Surrogate-model predictions for real and hypothetical materials (not first-principles results)

Within ML-DFT-r2SCAN, amorphous SiO2/HfO2 with an oxide layer of 50% Lu and 50% La, at 3.6×10¹⁴ cations/cm² (remark: a learned potential made the glass; this method failed a lab check; the HfO2 is largely crystalline) is found to have a change in threshold voltage of -0.449 V. the Nd0.9Y0.1O0.91N0.39/4H-SiC interface was studied in ML-r2SCAN with hybrid band edges (remark: a learned potential made the glass; this method failed a lab check; 4f levels left out), where its conduction band offset ΔE_c (positive if lower in 4H-SiC) equals -0.54 eV. Within ML-r2SCAN with hybrid band edges, the Zn0.7La0.3O0.84N0.21/gallium nitride interface (remark: a learned potential made the glass; this method failed a lab check) is found to have a conduction band offset ΔE_c (positive if lower in GaN) of 0.03 eV. triclinic KSm3F10 (P-1, No. 2) was studied in ML-DFT-r2SCAN (remark: without LO-TO splitting), where its ω_max(Γ) equals 487 1/cm. Sc4P6O12Se (I-43m) was studied in ML-r2SCAN, quasi-harmonic to first order, where its α_V/3 at room temperature (r2SCAN) equals 4.1 ×10⁻⁶ K⁻¹. the (10-11) hexagonal Mn2Ni3Si surface (P6_3/mmc, No. 194) was studied in ML-DFT-r2SCAN, where its work function φ equals 4.15 eV. amorphous Si50Sr33Al17 oxide was studied in ML-DFT-r2SCAN (remark: a learned potential made the glass), where its energy of formation equals -3.13 eV per atom. Within ML-DFT-r2SCAN, hexagonal YSc2N (P6_3/mmc, No. 194) is found to have an E_f of -0.99 eV per atom.